Learned estimates of DFT results for materials that may not exist

With ML-r2SCAN, we obtain for barium orthosilicate (P21/c) (T = 300 K) a lattice thermal conductivity without isotope scattering of 1.20 W/m-K.
Calculations on AgMgAlTe3 (C2221) (temperature: 300) with ML-r2SCAN+rVV10 yield a mean κ_lat at 300 K with no phonon–isotope scattering (r2SCAN phonon BTE) of 1.85 W/m-K.